Estimates, from a fitted model

# ML-estimated bandgap [electron volts]; ML-estimated compression modulus [GPa]
Co(BrO₃)₃: 2.96 24.8
LiZr₀.₃₇Mo₁.₆₃O₆: 3.50 63
Sn₀.₃₂Te₀.₂₈Pb₀.₇₂Se₀.₆₈: 0.10 47.2
ErBaTe₂ClO₆: 3.69 47.1
Cd₀.₀₈Ca₀.₉₂O: 5.95 115
YbIr₄In₂Ge₄: 0.20 156
SrCs2Nb2Se11: 1.46 17.9
SrZrF₆: 8.70 40.7